NaTi2N3 (P-3m1, #164) by ML-DFT-r2SCAN -> predicted bandgap 1.1 eV